Estimates for ideal, clean interfaces

When the P6/mmm TaB₂ (0001)/Pm-3m CuAu₃ (111) interface is calculated with ML-r2SCAN+rVV10, the work of separation is 3.9 J/m2.

We ran ML-r2SCAN+rVV10 on the Fm-3m ZrC (100)/Pm-3m BaNbO₃ (100) interface and found that its work of separation is 1.7 J/m2.

We ran ML-r2SCAN+rVV10 on Pm-3m YPt3(100) on Pm-3m HfIr3(100) and found that its work of separation is 6.5 J/m2.

We ran ML-r2SCAN+rVV10 on the Pm-3n Cr₃Si (111)/Pbcn Mo₂C (010) interface and found that its work of separation is 5.3 J/m2.

We ran ML-r2SCAN+rVV10 on the P6₃/mmc Tc (10-11)/P6₃/mmc WS₂ (0001) interface (remark: this method failed a lab check: work of separation) and found that its work of separation is 1.3 J/m2.

We ran ML-r2SCAN+rVV10 on the P6₃/mmc RhTe (10-10)/Pm-3m ZrIr₃ (110) interface and found that its work of separation is 2.9 J/m2.

When Pm-3n W(110) on C2/m BaBiO3(10-1) is calculated with ML-r2SCAN+rVV10 (remark: this method failed a lab check: work of separation), the work of separation is 3.7 J/m2.

We ran ML-r2SCAN+rVV10 on the P6/mmm YCu₅ (10-10)/Pmc2₁ AlGaN₂ (100) [wurtzite (11-20)] interface (remark: this method failed a lab check: work of separation) and found that its work of separation is 2.3 J/m2.

When the R-3m RbErS₂ (0001)/I4/m Ga₂Te₅ (100) interface is calculated with ML-r2SCAN+rVV10, the work of separation is 0.3 J/m2.

When the Cmcm Y₃Ge₄ (001)/Im-3m W (100) interface is calculated with ML-r2SCAN+rVV10, the work of separation is 3.5 J/m2.

When the P6₃/mmc InGaO₃ (0001)/P3₁21 BaZnO₂ (10-10) interface is calculated with ML-r2SCAN+rVV10, the work of separation is 2.4 J/m2.

We ran ML-r2SCAN+rVV10 on Fm-3m Al(100) on Immm Rb2PtS2(011) (remark: this method failed a lab check: work of separation) and found that its work of separation is 0.4 J/m2.

When the Fm-3m NdTe (100)/Imm2 Cu₂GeTe₃ (010) interface is calculated with ML-r2SCAN+rVV10, the work of separation is 0.8 J/m2.

We ran ML-r2SCAN+rVV10 on the Fm-3m SrTe (100)/Fm-3m CsF (100) interface and found that its work of separation is 0.5 J/m2.

We ran ML-r2SCAN+rVV10 on the P6₃/mmc TaS₂ (0001)/Im-3m Li (110) interface and found that its work of separation is 2.6 J/m2.

We ran ML-r2SCAN+rVV10 on Pnma Pt2Ge3(201) on Fm-3m Cu(111) and found that its work of separation is 2.6 J/m2.

When I41/amd BaCu2O2(001) on R-3m RbTmO2(0001) is calculated with ML-r2SCAN+rVV10, the work of separation is 0.5 J/m2.

When the Al₃Sc (111)–LiNbO₃ (11−20) (lithium niobate structure) interface is calculated with ML-r2SCAN+rVV10 (remark: this method failed a lab check: a work of adhesion's change between two substrates), the work of separation is 1.5 J/m2.

We ran ML-r2SCAN+rVV10 on the Im-3m V (100)/P4/mmm CuAu (101) interface and found that its work of separation is 3.3 J/m2.

We ran ML-r2SCAN+rVV10 on the Cmcm TiSi₂ (010)/Fd-3m ScNi₂ (111) interface and found that its work of separation is 4.2 J/m2.

We ran ML-r2SCAN+rVV10 on the P-3m1 Sc₂C (10-10)/P-62m Pd₂Si (11-21) interface and found that its work of separation is 2.9 J/m2.

We ran ML-r2SCAN+rVV10 on the Pnma Ni₂Si (100)/Pm-3m Sr₃BiN (110) interface (remark: this method failed a lab check: work of separation) and found that its work of separation is 1.6 J/m2.

When the Pm-3m PrMg (100)/P6₃/mmc LaSeF (10-10) interface is calculated with ML-r2SCAN+rVV10 (remark: this method failed a lab check: work of separation), the work of separation is 1.3 J/m2.

We ran ML-r2SCAN+rVV10 on the Fm-3m Ac (100)/P4/mmm TiAlN₂ (001) [rock salt (100)] interface and found that its work of separation is 1.6 J/m2.